- SiO₂(001) [P4₁2₁2]/cubic SrTl(100) junction: ML-r2SCAN+rVV10 (remark: this method failed a lab check) W_sep 2.53 J m⁻²
- NaSr2PtO6 (space group P21/c): ML-r²SCAN ΔHf -1.77 eV/atom
- PtSbAs (space group P2₁3, No. 198): ML-r2SCAN+rVV10 ΔHf -0.55 eV/atom
- LuInS2 (space group R-3m), Sc on Lu's site: ML-DD-RSH-CAM (remark: further charges may be stable) trap level Et − Ev (+1/0) 0.01 eV
- Pb(001) on TiO2(101) (rutile structure): ML-r2SCAN+rVV10 (remark: this method failed a lab check) W_sep 0.45 J m⁻²
- 1L GaSe in contact with Pt₃Sn(111): ML-r2SCAN+rVV10 ideal work of separation (unrelaxed) 0.61 J m⁻²
- RbAgHfSe₃ (space group Cmcm, No. 63), point defect Kᵢ: an ML model of the study of a defect (r2SCAN, against HSE06's band edges) (remark: further charges may be stable) ΔEf of the defect at midgap under optimal growth conditions for its formation 2.52 eV
- tetragonal CaO₂(001)/orthorhombic MgTe₂O₅(001) junction: ML-r2SCAN+rVV10 (remark: this method failed a lab check) W_sep 0.38 J m⁻²
- BaH₂P₂O₇ (space group C2/c, No. 15): ML-r²SCAN CBM effective mass 0.51 m₀
- NaZnGeAs (space group P2₁2₁2₁, No. 19), (013) facet: ML-r²SCAN ionization potential (IP) 3.96 eV
- Ca₃Ga₂P₄ (space group C2/c, No. 15), point defect Mn_Ga: ML-r2SCAN with HSE06 band edges (remark: further charges may be stable) trap level Et − Ev (0/−1) 0.31 eV
- C₁₀H₁₂Cl₂BaN₄O₂ (space group P1̄, No. 2): ML-r2SCAN+rVV10 CBM effective mass 6.6 m₀
- MgPd₂Ag₆ (space group C2/m, No. 12): ML-r²SCAN free-carrier plasma frequency 6.81 eV
- film of Co₃Os on a-HfSiO₄, with 4.5 O/nm² at the interface: ML-r²SCAN (remark: a learned potential made the glass; this method failed a lab check) metal gate effective work function 5.23 eV
- hexagonal Ti₂InN(0001)/4H-CdBr₂(0001) [4H polytype] junction, coincidence cell 2: ML-r2SCAN+rVV10 (remark: this method failed a lab check) W_sep 1.11 J m⁻²
- amorphous Ti73La20Se7 oxide: ML-r²SCAN (remark: a learned potential made the glass) formation energy -2.88 eV/atom